# Predictions of a model fitted to DFT for known or invented materials (not calculations)

Task: estimate the ML model of a dielectric-dependent hybrid + SOC result for KTaO3/KTa0.25Nb0.75O3 on LaInO3(001) (remark: this method failed a lab check).
Answer: electron barrier from the first layer into the second -0.58 eV

Q: What does ML-r2SCAN+rVV10 give for monoclinic Sn₂P₇I (space group P2₁/m) (T/K = 300)?
A: The isotopically pure lattice thermal conductivity is 1.93 W/(m K).

Task: estimate the ML-DFT-r2SCAN result for a neutral vacancy on the O sublattice (V_O) in monoclinic MgGeO₃ (magnesium metagermanate) (space group P2₁/c) (O-rich limit).
Answer: defect formation energy 3.80 eV

Task: estimate the ML-DFT-r2SCAN result for amorphous Al98Sr2 oxynitride with 82% N (remark: a learned potential made the glass).
Answer: static dielectric constant 10.2

Q: What does ML-DFT-r2SCAN give for orthorhombic CaIn₂O₄ (calcium indate) (space group Pnma) (remark: without LO-TO splitting)?
A: The top optical phonon is 640 cm-1.

Q: What does ML-DFT-r2SCAN give for Sc3Ag2Zn (space group P-3m1)?
A: The shear modulus is 36.4 GPa.

Q: What does ML-DFT-r2SCAN give for orthorhombic Ni₃Rh₅ (space group Cmmm)?
A: The shear modulus is 116 GPa.

Task: estimate the ML model of a dielectric-dependent hybrid + SOC result for the CaZr₀.₇₅Ti₀.₂₅O₃/LaAl₀.₇₅In₀.₂₅O₃ heterojunction, (001) orientation, at the in-plane lattice constant of KTaO₃ (remark: this method failed a lab check).
Answer: hole barrier from the first layer into the second -0.24 eV

Q: What does ML-r2SCAN+rVV10 give for monolayer ZrSe2 on AuAl2(111)?
A: The unrelaxed work of separation is 0.85 J/m².

Task: estimate the ML-DFT-r2SCAN result for FeP4 (space group P21/c) (remark: without LO-TO splitting).
Answer: top optical phonon 516 cm-1

Task: estimate the ML-DFT-r2SCAN result for β-tellurium trioxide.
Answer: electronic permittivity 4.56

Q: What does ML-r2SCAN+U give for orthorhombic Li₂NiO₂?
A: The mean electron mass is 1.38 m_e.

Task: estimate the ML model of a dielectric-dependent hybrid + SOC result for the Ca₀.₅Pb₀.₅Zr₀.₅Ge₀.₅O₃/La₀.₅Y₀.₅ScO₃ heterojunction, (001) orientation, at the in-plane lattice constant of KTa₀.₇₅Nb₀.₂₅O₃ (remark: this method failed a lab check).
Answer: hole barrier from the first layer into the second 0.97 eV

Task: estimate the ML-r2SCAN+rVV10 result for ML arsenene on a HfN(100) electrode.
Answer: unrelaxed work of separation 1.71 J/m²

Task: estimate the ML-r2SCAN+U result for the (012) surface of cryolite-type sodium hexafluorovanadate(III) (from the bulk band edges).
Answer: ionization energy 5.49 eV

Q: What does ML-DFT-r2SCAN give for the (001) surface of monoclinic Mn₃Ag₄I₁₀ (space group C2/m)?
A: The ionization energy is 6.00 eV.

Task: estimate the ML-DFT-r2SCAN result for monoclinic Ni₂TiSi₂O₈ (space group C2/m).
Answer: mean electron mass 5.6 m_e

Q: What does ML-r2SCAN+U give for NiMoO3 (space group P6322) (remark: without LO-TO splitting)?
A: The top optical phonon is 723 cm-1.

Q: What does an ML model of a dielectric-dependent hybrid + SOC give for β-AlIn0.25Ga0.75O3/β-Al1.5In0.5O3 on β-Al1.5In0.25Ga0.25O3(010) (remark: this method failed a lab check)?
A: The hole barrier from the first layer into the second is 0.16 eV.

Task: estimate the ML-DFT-r2SCAN result for a dilute Zn solute in Hf (space group P63/mmc).
Answer: heat of solution from its element 0.03 eV

Task: estimate the ML-r2SCAN+rVV10 result for melt-quenched amorphous copper-germanium-tellurium (12 at.% Cu, 10 at.% Ge and 78 at.% Te) (remark: a learned potential made the glass).
Answer: Young's modulus 22.5 GPa

Q: What does ML-DFT-r2SCAN give for a neutral vacancy on the S sublattice (V_S) in trigonal ordered S₀.₅Se₁.₅Pt (space group P3̄m1) (S-rich limit)?
A: The defect formation energy is 2.15 eV.

Task: estimate the ML-DFT-r2SCAN result for tetragonal CoNi₈Sn₂S₂ (space group I4̄m2).
Answer: shear modulus 54 GPa

Task: estimate the ML-DFT-r2SCAN result for hexagonal Dy(SH)₃ (space group P6₃/m).
Answer: hole mass 0.66 m_e